According to ML-HSE, CsRb(SH)(SeH) (Pm, monoclinic) has a predicted Eg of 3.96 eV.
At the ML-r²SCAN level, Sr2MgAlZn5Ag (P4/mbm) shows an unscreened plasma frequency of 4.71 eV.
At the ML-r²SCAN level, a neutral missing O atom (v_{O}) in Cu₂ZnMo₂O₈ (R3, rhombohedral) (O-rich) shows a formation energy E_f of 4.21 eV.
At the ML-r²SCAN level, the Nb₃In/GaN(0001) metal-semiconductor junction shows an energy per unit interface area of 0.35 J m-2.
At the ML-r²SCAN level, a (101) slab of Y₂BiSe (Imma, orthorhombic) shows a surface energy σ of 0.72 J m-2.
According to ML-r2SCAN with hybrid band edges, amorphous Ti0.9Zn0.1O1.9 on InGaAs2 (remark: a learned potential made the glass; this method failed a lab check) has an electron barrier height of 1.48 eV.
At the ML-r²SCAN level, a (110) slab of TiV₄Mn₅ (P4/mmm, tetragonal) shows a surface energy σ of 2.17 J m-2.
At the ML-r2SCAN+U+rVV10 level, a (001) slab of KAgP₂O₆ (P2₁/c, monoclinic) shows an E_vac − E_VBM of 5.99 eV.